{"compound": "P63/m Sr3GaN3(0001) covered by P63/mmc PdTe(10-10)", "method": "ML-r2SCAN+rVV10", "remark": "this method failed a lab check", "work of separation [J m-2]": 0.88}
{"compound": "Zr3Ti3Ge2P", "space_group": "P-62m, hexagonal", "method": "ML-hybrid DFT (HSE06)", "predicted Eg [eV]": 0.00}
{"compound": "Sn2AlS4", "space_group": "Cmm2, orthorhombic", "method": "ML-r2SCAN+U+rVV10", "remark": "without LO-TO splitting", "maximum zone-center phonon frequency (no LO-TO splitting) [cm^-1]": 453}
{"compound": "MgCo2O3", "space_group": "P-1, triclinic", "method": "ML-r2SCAN+U", "modulus of rigidity [GPa]": 92}
{"compound": "TiS2/MoSe2 monolayer", "method": "ML-r2SCAN+rVV10", "work per unit area to rigidly separate the interface [J m-2]": 0.31}
{"compound": "Gd2Mn2As3O", "space_group": "P4/nmm, tetragonal", "method": "ML-DFT (r2SCAN)", "enthalpy of formation [eV/atom]": -1.58}
{"compound": "Te-Ge-Se glass (38 at.% Ge and 16 at.% Se, balance Te)", "method": "ML-r2SCAN+rVV10", "remark": "a learned potential made the glass", "ΔEf [eV/atom]": 0.00}
{"compound": "amorphous N58Pt18Zr16P8", "method": "ML-DFT (r2SCAN)", "remark": "a learned potential made the glass", "volumetric mass density [g/cm^3]": 7.76}
{"compound": "Sc3NiSi2", "space_group": "Pnma", "system": "(101) surface", "method": "ML-DFT (r2SCAN)", "surface energy σ [J m-2]": 1.40}
{"compound": "K0.5Ag0.5NbO3/CaSnO3 on KNb0.25Sb0.75O3(001)", "method": "an ML model of a dielectric-dependent hybrid + SOC", "remark": "this method failed a lab check", "Ev(K0.5Ag0.5NbO3) - Ev(CaSnO3) [eV]": 1.14}
{"compound": "Ca2LuO4", "space_group": "Pbam, orthorhombic", "method": "ML-DFT (r2SCAN)", "bulk modulus K [GPa]": 116}
{"compound": "CsCeAgS3", "space_group": "Cmcm, orthorhombic", "system": "temperature: 300", "method": "ML-r2SCAN+rVV10", "directionally averaged lattice thermal conductivity κl at 300 K for a monoisotopic composition (Peierls–Boltzmann equation, r2SCAN) [W/m-K]": 1.94}
{"compound": "Cr3Si on top of Ga2AsP(110)", "method": "ML-DFT (r2SCAN)", "interfacial energy per unit area (γ_int) [J m-2]": 2.00}
{"compound": "(010) BaSnSeTe surface", "space_group": "P21/c, monoclinic", "method": "ML-r2SCAN+rVV10", "ionization energy [eV]": 4.27}
{"compound": "amorphous Ga73Mg20Na7 oxide", "method": "ML-r2SCAN+rVV10", "remark": "a learned potential made the glass", "Young modulus [GPa]": 107}
{"compound": "Ta2C(01−11)/CuPd(110) interface", "method": "ML-r2SCAN+rVV10", "remark": "this method failed a lab check", "work of separation [J m-2]": 3.81}